Rough figures, taken from calculations and perturbed at random

Within approximate HSE06 hybrid DFT, a C_Si-As_Si pair in alpha-quartz SiO₂ is found to have an Eb (neutral defects, energy cost of separating the pair) of 0.44 eV.